Output of a DFT surrogate for real and hypothetical materials.

Q: What does ML-r²SCAN+rVV10 give for NiSb2F12 (nickel hexafluoroantimonate) in P-1 (at 300 K)?
A: The Cv-weighted anharmonic phonon linewidth as % of frequency is 2.86.

Task: estimate the ML-r²SCAN+rVV10 result for KTbSiS4 in P212121 (at 300 K).
Answer: Cv-weighted anharmonic phonon linewidth as % of frequency 2.54

Q: What does ML-r²SCAN+rVV10 give for Na2CdBr4 in Pnma (at 300 K)?
A: The Cv-weighted anharmonic phonon linewidth as % of frequency is 6.28.

Task: estimate the ML-r²SCAN+U result for BaFe5O8 in F-43m (at 300 K).
Answer: Cv-weighted anharmonic phonon linewidth as % of frequency 2.92

Q: What does ML-r2SCAN meta-GGA give for Sr2Ru7O18 in Cm (at 300 K)?
A: The Cv-weighted anharmonic phonon linewidth as % of frequency is 1.94.

Q: What does ML-r2SCAN meta-GGA give for Cu2Ta2O7 in Fd-3m (at 300 K)?
A: The Cv-weighted anharmonic phonon linewidth as % of frequency is 6.91.

Q: What does ML-r²SCAN+U give for BaMnP2O7 in P21/c (at 300 K)?
A: The Cv-weighted anharmonic phonon linewidth as % of frequency is 3.21.

Q: What does ML-r²SCAN+rVV10 give for Gd4ZrCoTe2Se7 in P21/c (at 300 K)?
A: The Cv-weighted anharmonic phonon linewidth as % of frequency is 2.69.